Estimates from a network trained on simulations for materials that may not exist.

N_O in B2TiO5 [Pnma] was studied in ML-r²SCAN with HSE06 band edges (remark: further charges may be stable), where its transition level above valence band (0/-1) equals 2.34 eV.
Within ML-DFT-HSE06, Pb_Bi in BiScTe3 [R3m] (remark: further charges may be stable) is found to have a transition level above valence band (0/-1) of 0.00 eV.
Li_Sr in Ba2SrO3 [Immm] was studied in ML-r²SCAN with HSE06 band edges (remark: further charges may be stable), where its transition level above valence band (0/-1) equals 0.52 eV.
Within ML-r²SCAN with HSE06 band edges, V_N in KSi3O4N3 [C2/m] (remark: further charges may be stable) is found to have a transition level above valence band (0/-1) of 3.08 eV.
N on Se's site in MgSe2 [Pa-3] was studied in ML-DFT-HSE06 (remark: further charges may be stable), where its transition level above valence band (0/-1) equals 0.54 eV.
V_Sr in SrY2Se4 [Fddd] was studied in ML-r²SCAN+rVV10 with HSE06 band edges (remark: further charges may be stable), where its transition level above valence band (0/-1) equals 0.45 eV.
Mg_Al in CaAl2S4 [Fddd] was studied in ML-r²SCAN with HSE06 band edges (remark: further charges may be stable), where its transition level above valence band (0/-1) equals 0.90 eV.
Within ML-r²SCAN with HSE06 band edges, Ni on Nb's site in Sr2DyNbO6 [P21/c] (remark: further charges may be stable; 4f levels left out) is found to have a transition level above valence band (0/-1) of 1.26 eV.
As_Se in Na2PtSe2 [Cmc21] was studied in ML-DFT-HSE06 (remark: further charges may be stable), where its transition level above valence band (0/-1) equals 1.10 eV.
Br_S in Sr6SeS5 [C2/m] was studied in ML-r²SCAN+rVV10 with HSE06 band edges (remark: further charges may be stable), where its transition level above valence band (0/-1) equals 3.71 eV.
Se_Br in ZrSnBr6 [P2/c] was studied in ML-r²SCAN+rVV10 with HSE06 band edges (remark: further charges may be stable), where its transition level above valence band (0/-1) equals 0.92 eV.
Within ML-DFT-HSE06, Au_Se in CaGe2Se6 [Cmce] (remark: further charges may be stable) is found to have a transition level above valence band (0/-1) of 1.15 eV.
F on Te's site in RuTe2 [Pnnm] was studied in ML-r²SCAN with HSE06 band edges (remark: further charges may be stable), where its transition level above valence band (0/-1) equals 0.37 eV.
Within ML-r²SCAN+rVV10 with HSE06 band edges, Ga_In in CaIn21Ga7Se31 [Cc] (remark: further charges may be stable) is found to have a transition level above valence band (0/-1) of 1.55 eV.
K_Ba in Ba7Zr(BO3)6 [R-3] was studied in ML-DFT-HSE06 (remark: further charges may be stable), where its transition level above valence band (0/-1) equals 0.71 eV.
V_O in Ge2As2O [Cmc21] was studied in ML-DFT-r2SCAN (remark: further charges may be stable), where its transition level above valence band (0/-1) equals 1.43 eV.